Compound, Symmetry, Theory, Result
LaPd₅Sn₂, P6̄m2, ML-DFT-r2SCAN, plasma frequency 4.1 eV
Ca₃La₃Ga₂Ru, R3m, ML-DFT-r2SCAN, plasma frequency 2.0 eV
Ba₂RhZn, Pmmm, ML-DFT-r2SCAN, plasma frequency 3.2 eV
Ti8AlC4, I4/m, ML-DFT-r2SCAN, plasma frequency 2.6 eV
Sr₂Zn₂Au, C2/m, ML-DFT-r2SCAN, plasma frequency 3.4 eV
Ca₃Sc₇Pd₄, C2/m, ML-DFT-r2SCAN, plasma frequency 1.9 eV
Os5ZnSi4, P4/mmm, ML-DFT-r2SCAN, plasma frequency 6.5 eV
Sc₄RhCu₂Te, P2/m, ML-DFT-r2SCAN, plasma frequency 3.3 eV
Ca2AgZn, Amm2, ML-DFT-r2SCAN, plasma frequency 4.8 eV
ScPt₂Co₃, P4/mmm, ML-DFT-r2SCAN, plasma frequency 4.5 eV
Ba₅Pd₃N₂, I2₁3, ML-DFT-r2SCAN, plasma frequency 1.1 eV
HfTiSiSn, P3̄m1, ML-DFT-r2SCAN, plasma frequency 3.1 eV
Fe2NiGa, F-43m, ML-DFT-r2SCAN, plasma frequency 6.5 eV
Sc₂CoPdGa₄, Amm2, ML-DFT-r2SCAN, plasma frequency 3.7 eV
SrV₂Zn₁₀Ni₂₂, P6̄m2, ML-DFT-r2SCAN, plasma frequency 2.3 eV
Zr₂MnCd₃, P3₂21, ML-DFT-r2SCAN, plasma frequency 2.3 eV
Yb₄Mo₂C₃Sb₃, C2/c, ML-DFT-r2SCAN, plasma frequency 1.4 eV
Ti₃AlN, Cmmm, ML-DFT-r2SCAN, plasma frequency 2.9 eV
Zr₃Cu₄As₄O₂, I4/mmm, ML-DFT-r2SCAN, plasma frequency 2.3 eV
Ca5Al2, P21/m, ML-DFT-r2SCAN, plasma frequency 1.3 eV
PbSn₃As₄, Cmmm, ML-DFT-r2SCAN, plasma frequency 7.1 eV
Y₇Sc₁₄Ga₇CuNi₈, P1̄, ML-DFT-r2SCAN, plasma frequency 1.6 eV
AsSe5, Cm, ML-r2SCAN+rVV10, plasma frequency 2.9 eV
Th₆Al₂GaIr₂Os, Fm3̄m, ML-DFT-r2SCAN, plasma frequency 2.7 eV
Ca₂RhAu₃As₄, P4̄m2, ML-DFT-r2SCAN, plasma frequency 3.9 eV
LaMn₂Al₂C, P4/mmm, ML-DFT-r2SCAN, plasma frequency 2.7 eV
EuBiS3, Pnma, ML-DFT-r2SCAN, plasma frequency 0.8 eV
Mn₄O₇F, P2₁, ML-r2SCAN+U, plasma frequency 0.6 eV
Ti₅Nb₃SnO, I4̄m2, "ML-r2SCAN, from the Fermi surface", mean plasma frequency 2.6 eV
La₈IrAu₂C, P1̄, ML-DFT-r2SCAN, plasma frequency 1.9 eV
Mg₈Cr, I4/mmm, ML-DFT-r2SCAN, plasma frequency 5.2 eV
Ga₄Cu₉Ge₂Pd₈Rh₄, R3̄m, ML-DFT-r2SCAN, plasma frequency 4.1 eV